Surrogate-model predictions

According to surrogate r2SCAN+rVV10, a perovskite KTaO3(110)/rhombohedral NaInS2(10-14) junction has a work of separation W_sep of 0.6 J m-2.